# Predictions of a model fitted to DFT for possibly hypothetical materials (not first-principles results)

* hafnium lanthanum aluminum oxide glass (La/(Hf+La+Al) = 0.18, Al/(Hf+La+Al) = 0.11): ML-r²SCAN+rVV10 (remark: a learned potential made the glass) E 131 GPa
* Si-Se glass (41 at.% Se, balance Si): ML-r²SCAN+rVV10 (remark: a learned potential made the glass) E 41.5 GPa
* amorphous Si97Hf3 oxynitride with 40% N: ML-r²SCAN+rVV10 (remark: a learned potential made the glass) E 140 GPa
* amorphous Sb62Ge4Bi15S19: ML-r²SCAN+rVV10 (remark: a learned potential made the glass) E 30.9 GPa
* SiBAlON glass (32 at.% Si, 2.2 at.% B, 1.8 at.% Al, 52.6 at.% O and 11.5 at.% N): ML-r²SCAN+rVV10 (remark: a learned potential made the glass) E 91 GPa
* C-B-Ti-N glass (28 at.% B, 21 at.% Ti and 19 at.% N, balance C, 2.196 g/cm3): ML-r²SCAN+rVV10 (remark: a learned potential made the glass) E 200 GPa
* HfZrON glass (35.4 at.% Hf, 3.1 at.% Zr, 30.8 at.% O and 30.8 at.% N): ML-r²SCAN+rVV10 (remark: a learned potential made the glass) E 166 GPa
* amorphous Ti59La23Bi18 oxide: ML-r²SCAN+rVV10 (remark: a learned potential made the glass) E 94 GPa
* Se-S-Ag glass (24 at.% S and 13 at.% Ag, balance Se): ML-r²SCAN+rVV10 (remark: a learned potential made the glass) E 18.4 GPa
* amorphous Zr56Ti38Hf6 oxide: ML-r²SCAN+rVV10 (remark: a learned potential made the glass) E 135 GPa
* amorphous Sn69Ga21Zn10 oxide: ML-r²SCAN+rVV10 (remark: a learned potential made the glass) E 127 GPa
* zinc lanthanum silicon oxide glass (La/(Zn+La+Si) = 0.21, Si/(Zn+La+Si) = 0.2): ML-r²SCAN+rVV10 (remark: a learned potential made the glass) E 82 GPa
* hafnium lutetium titanium oxide glass (Hf₀.₈₈Lu₀.₀₉Ti₀.₀₃O₁.₉₅₅): ML-r²SCAN+rVV10 (remark: a learned potential made the glass) E 147 GPa
* zirconium lanthanum oxide glass (Zr₀.₇₉La₀.₂₁O₁.₈₉₅): ML-r²SCAN+rVV10 (remark: a learned potential made the glass) E 123 GPa
* amorphous Si38Sb33K29: ML-r²SCAN+rVV10 (remark: a learned potential made the glass) E 30.1 GPa
* Si₀.₄₂₉C₀.₂₃₈N₀.₃₃₃:H glass (16 at.% H, 1.706 g/cm3): ML-r²SCAN+rVV10 (remark: a learned potential made the glass) E 87 GPa